Estimates for ideal, clean interfaces

crystal	functional	remark	work of separation [J/m^2]
Na2O(110) (Fm-3m) on Mg2Si(110) (Fm-3m)	surrogate r2SCAN+rVV10	-	1.1
PdHg(101) (P4/mmm) on Mg2V2O7(001) (P-1)	surrogate r2SCAN+rVV10	this method failed a lab check: work of separation	0.6
OsAl2(101) (I4/mmm) on Ag4SiO4(111) (P42/n)	surrogate r2SCAN+rVV10	-	3.1
Na2S5(110) (Pnma) on SrHfO3(001) (Pnma)	surrogate r2SCAN+rVV10	-	0.7
Y2C(10-14) (R-3m) on ScPd3(110) (Pm-3m)	surrogate r2SCAN+rVV10	-	2.9
Ti5Si3(10-10) (P63/mcm) on ThN(100) (Fm-3m)	surrogate r2SCAN+rVV10	-	2.8
Rh(111) (Fm-3m) on KNdS2(10-11) (R-3m)	surrogate r2SCAN+rVV10	this method failed a lab check: work of separation	1.4
P4/mmm FeNi(100) on Pm-3m SrHg(100)	surrogate r2SCAN+rVV10	-	2.4